Task: estimate the ML-r2SCAN+rVV10 result for the GeO2(101) (rutile structure)–Pd(001) interface (remark: this method failed a lab check).
Answer: work of separation W_sep 1.61 J/m^2

Task: estimate the ML-DFT (r2SCAN) result for H-terminated diamond(001) contacted by Eu.
Answer: interfacial energy 0.60 J/m^2

Q: What does ML-hybrid DFT (HSE06) give for PtNTe (Pmn21, orthorhombic)?
A: The predicted band-gap energy is 0.00 eV.

Q: What does ML-DFT (r2SCAN) give for In2Os2Pd13O22 (Immm)?
A: The predicted band-gap energy is 0.00 eV.

Q: What does ML-hybrid DFT (HSE06) give for the (10-14) face of ZnCdO2 (R-3m, rhombohedral) (from the bulk band edges)?
A: The ionisation energy is 5.63 eV.

Q: What does ML-DFT (r2SCAN) give for the (11-20) face of Nb4SnC3 (P63/mmc, hexagonal)?
A: The specific surface energy is 2.05 J/m^2.

Task: estimate the ML-DFT (r2SCAN) result for Y2Hf2O5Se2 (I-43m, cubic) (remark: without LO-TO splitting).
Answer: top zone-centre optical mode 778 cm^-1

Q: What does ML-r2SCAN with HSE06 band edges give for Si(001) contacted by Ru2B3, with Sc segregated at the interface (remark: this method failed a lab check)?
A: The barrier height Φ_Bn is 0.39 eV.

Q: What does ML-DFT (r2SCAN) give for a-Si0.46Sc0.4Al0.14Ox (remark: a learned potential made the glass)?
A: The formation energy is -3.23 eV atom⁻¹.

Q: What does ML-DFT (r2SCAN) give for Chevrel-phase Mo3S4?
A: The mean linear CTE at 300 K is 9.4 ×10⁻⁶ K⁻¹.

Task: estimate the ML-DFT (r2SCAN) result for amorphous SiO2/HfO2 with an oxide layer of 50% Ca and 50% Tc (remark: a learned potential made the glass; this method failed a lab check; the HfO2 is largely crystalline).
Answer: threshold voltage shift ΔV_th -0.570 V

Q: What does ML-r2SCAN+U give for CeCr(BO3)2 (R-3)?
A: The bulk elastic modulus is 160 GPa.